ML-r²SCAN predicts that SrCu$_2$Se$_2$ (space group I4/mmm) has an effective mass of electrons of 0.215 m₀.

ML-r²SCAN+rVV10 predicts that amorphous ZnO-MgO-In$_2$O$_3$ (molar ratio 53.7:32:14.3) (remark: a learned potential made the glass) has a Young's modulus of elasticity of 104 GPa.

ML-r²SCAN predicts that a HfPd gate electrode on amorphous hafnium oxide (remark: a learned potential made the glass; this method failed a lab check) has an effective metal work function of 3.59 eV.

ML-HSE06 + SOC gives the In$_x$Ga$_{1-x}$P (x = 0.4375)/In$_x$Ga$_{1-x}$As (x = 0.25) interface on GaAs(001) (remark: this method failed a lab check) a conduction band offset of In$_{0.25}$Ga$_{0.75}$As with respect to In$_{0.4375}$Ga$_{0.5625}$P of -0.45 eV.

ML-r²SCAN+rVV10 gives PbZn$_{31}$S$_{32}$ (space group P$\bar{4}$3m) (temperature: 300) an isotropic average of the lattice thermal conductivity tensor at 300 K without isotopic disorder (phonon Boltzmann equation, r2SCAN meta-GGA) of 11.3 W/m·K.

ML-r²SCAN gives crystalline NbAlN2 on amorphous HfO2 (remark: a learned potential made the glass) a work of adhesion W$_{ad}$ for rigid separation of 2.95 J/m^2.

ML-r²SCAN+rVV10 gives the iridium(100)/ML titanium trisulfide junction a work of adhesion W$_{adh}$ for rigid separation of 3.09 J/m^2.

an ML model of a dielectric-dependent hybrid + SOC gives the Sr$_{0.5}$Ca$_{0.5}$Zr$_{0.75}$Hf$_{0.25}$O$_3$/SrZr$_x$Ti$_{1-x}$O$_3$ (x = 0.75) interface on KTa$_{0.75}$Sb$_{0.25}$O$_3$(001) (remark: this method failed a lab check) a valence band offset of Sr$_{0.5}$Ca$_{0.5}$Zr$_{0.75}$Hf$_{0.25}$O$_3$ with respect to SrZr$_{0.75}$Ti$_{0.25}$O$_3$ of -0.19 eV.

ML-r²SCAN+rVV10 on a learned potential's paths predicts that H vacancy diffusion in Na$_4$RuH$_6$ (space group P4/mnc) (ion charge: 1, path: the easiest) has an activation barrier for hopping of 0.65 eV.

ML-r²SCAN gives PdPt$_4$Ag(111) (space group P4/mmm) a vacuum work function of 5.32 eV.

ML-r²SCAN gives Zr$_2$Ta$_2$O$_9$(105) (space group I4$_1$/amd) a γ$_{surf}$ of 1.02 J/m^2.

ML-r²SCAN predicts that La$_2$Ni$_4$As$_3$P (space group Immm) has a Drude plasma energy ħΩ_p of 3.41 eV.